Predictions of a model fitted to DFT

| Crystal | Space group | System | Method | Remark | Result |
|---|---|---|---|---|---|
| P63/mmc Ti(10-11) on Cmc21 Bi2GeO5(110) | - | - | ML-r2SCAN+rVV10 with HSE06 band edges | this method failed a lab check | electron barrier height 0.45 eV |
| LaSc6Nb6C9 | R3 | - | ML-r2SCAN meta-GGA | - | predicted band-gap energy 0.00 eV |
| amorphous Ge15S17Te30Se38 | - | - | ML-r2SCAN with HSE06's shift | a learned potential made the glass; this method failed a lab check | predicted Tauc bandgap Eg 1.10 eV |
| AsIn2P | P-4m2, No. 115 | C_P center | ML-r2SCAN with HSE06 band edges | further charges may be stable | (0/−) charge transition level above the VBM 0.01 eV |
| B2F10HY | P21/m, No. 11 | - | ML-r2SCAN meta-GGA | - | static dielectric constant 5.30 |
| Ta-terminated Ta2AlC(0001) (211 MAX type) with a Ru(0001) overlayer | - | - | ML-r2SCAN+rVV10 | this method failed a lab check | interfacial work of separation 6.12 J m⁻² |
| Ti3W2 | P42/mnm, No. 136 | (100) surface | ML-RPBE | - | RPBE adsorption energy of O -2.84 eV |
| solid solution of rhenium in titanium at a temperature of 800 K | - | - | ML-r2SCAN meta-GGA | - | grain boundary segregation free energy -0.44 eV |
| Ru3Au on top of HfO2 | - | - | ML-r2SCAN meta-GGA | a learned potential made the glass | unrelaxed work of separation 1.16 J m⁻² |
| crystalline TiWN2 on top of SiO2 | - | - | ML-r2SCAN meta-GGA | a learned potential made the glass; this method failed a lab check | effective work function (EWF) 3.58 eV |
| orthorhombic Gd3NbO7(100)/TiO2(100) [P42/mnm] heterointerface | - | - | ML-r2SCAN+rVV10 with HSE06 band edges | 4f levels left out | valence band offset (Gd3NbO7 relative to TiO2) 0.20 eV |
| MnO5VW | P-1, No. 2 | - | ML-r2SCAN+U | - | hole effective mass 5.3 mₑ |
| Al2In5Mg4 | P2/m, No. 10 | - | ML-r2SCAN meta-GGA | - | bulk elastic modulus 49.0 GPa |
| interface between Nb and CdS(0001) | - | - | ML-r2SCAN meta-GGA | - | interface energy -0.59 J m⁻² |
| AsSe2Sr | P-1, No. 2 | strontium vacancy migration, ion charge: 2, path: the easiest | ML-HSE06 on a learned potential's paths | - | diffusion barrier 0.81 eV |
| Zn0.4375Mg0.5625Se/Al0.4375Ga0.5625As0.25P0.75 on InP(001) | - | - | ML-HSE06 + SOC | this method failed a lab check | valence band offset (Zn0.4375Mg0.5625Se relative to Al0.4375Ga0.5625As0.25P0.75) -1.12 eV |
| InGaP (In content 43.75%)/In0.5Ga0.5As0.9375P0.0625, pseudomorphic on ZnTe(001) | - | - | ML-HSE06 + SOC | this method failed a lab check | valence band offset (In0.4375Ga0.5625P relative to In0.5Ga0.5As0.9375P0.0625) -0.19 eV |
| melt-quenched amorphous Ta0.85N0.15 (density 2.665 g/cm³) | - | - | ML-r2SCAN+rVV10 | a learned potential made the glass | Young's modulus (Y) 229 GPa |
| Al2O3(01−12) (corundum structure) with a Zn(0001) overlayer | - | - | ML-r2SCAN+rVV10 | this method failed a lab check | interfacial work of separation 0.69 J m⁻² |
| MgO(110) (rock salt type) with a Sn(100) overlayer | - | - | ML-r2SCAN+rVV10 | this method failed a lab check | interfacial work of separation 1.03 J m⁻² |
| Fe3Pt4Al | Pmmm | - | ML-r2SCAN meta-GGA | - | free-carrier plasma frequency 5.08 eV |
| Ru3Sr on top of Al2O3, interfacial oxygen 2 nm⁻² | - | - | ML-r2SCAN meta-GGA | a learned potential made the glass | unrelaxed work of separation 2.13 J m⁻² |
| KRbSb2Zn2 | P-3m1, No. 164 | - | ML-r2SCAN+rVV10 | without LO-TO splitting | highest-frequency Γ mode without LO–TO splitting 210 cm⁻¹ |
| CuFSeSr | P4/nmm, No. 129 | Mg_Cu center | ML-HSE06 hybrid DFT | further charges may be stable | (+/0) charge transition level above the VBM 2.39 eV |